crystal  symmetry  system  method  remark  result
NiRh3V2  Cmmm, #65  neutral missing vanadium atom (Va_{V}), vanadium-rich environment  ML-DFT-r2SCAN  -  defect formation energy 2.44 eV
Mg3ZnTe4  P-43m  neutral Te vacancy, Te-rich  ML-r²SCAN+rVV10  -  defect formation energy 3.82 eV
a-Ag–Te–Se (26 at.% Ag, 29 at.% Te and 45 at.% Se)  -  -  ML-r²SCAN+rVV10  a learned potential made the glass  Young's modulus 28.7 GPa
amorphous SiO2/HfO2 gate stack with 50% Gd–50% Pa oxide dipole layer  -  -  ML-DFT-r2SCAN  a learned potential made the glass; this method failed a lab check; the HfO2 is largely crystalline  threshold shift -0.219 V